These calculated values have been blurred a little, so none is exact

| crystal | case | functional | remark | result |
|---|---|---|---|---|
| monoclinic zirconia | F–vacancy pair moving on the O sublattice, 3+ charge state | approximate HSE06 | The guest and the vacancy have formal charges of one sign, so they may repel, and be kept together only by the definition | ΔE_m for migration in the (1 0 0) plane 1.11 eV |
| β-silicon nitride | (H_i + Mg_Si) complex | approximate HSE06 | - | binding energy ((Mg_Si-H_i)′ from Mg_Si′′ + H_i^•, > 0 is attractive) 2.01 eV |